amorphous Zr53P37Co10 oxide was studied in ML-r²SCAN+rVV10 (remark: a learned potential made the glass), where its energy of formation from the elements equals -3.10 eV/atom.
Within ML-r²SCAN+rVV10, amorphous germanium-tellurium-selenium (54 at.% Ge, 10 at.% Te and 36 at.% Se) (remark: a learned potential made the glass) is found to have an energy of formation from the elements of -0.05 eV/atom.
Within ML-r²SCAN+rVV10, amorphous Bi34.4Pb7O58.6 (remark: a learned potential made the glass) is found to have an energy of formation from the elements of -1.24 eV/atom.
amorphous germanium-arsenic-tellurium-selenium (18 at.% Ge, 6 at.% As, 68 at.% Te and 8 at.% Se) was studied in ML-r²SCAN+rVV10 (remark: a learned potential made the glass), where its energy of formation from the elements equals 0.06 eV/atom.